film of chalcopyrite CuAlTe2(110) on rhombohedral double perovskite Ba2BiSbO6(10-14) by ML-r²SCAN+rVV10 with HSE06 band edges → hole barrier from CuAlTe2 into Ba2BiSbO6 1.39 eV
CaRa3Ba2S6 (C2/m) by ML-r²SCAN+rVV10 → hole effective mass 1.12 m₀
Li4CuI5 (R3m), (11-20) surface by ML-r²SCAN+rVV10 → γ_surf 0.22 J/m2
TiSi2(111) [Fddd]/tetragonal InGaAs2(100) [zincblende (110)] interface by ML-r²SCAN+rVV10 with HSE06 band edges (remark: this method failed a lab check) → barrier height ΦBn -0.05 eV
HfHgKS3 (P21/m) by ML-r²SCAN → electron effective mass m* 1.00 m₀
H3AsO4 (P21/c) by ML-r²SCAN+rVV10 → hole effective mass 10.7 m₀
WIn2Ba3O9 (P42/m) by ML-r²SCAN → electron effective mass m* 1.84 m₀
orthorhombic ScGe(010)/trigonal CaCd2P2(0001) interface by ML-r²SCAN+rVV10 with HSE06 band edges (remark: this method failed a lab check) → barrier height ΦBn 0.62 eV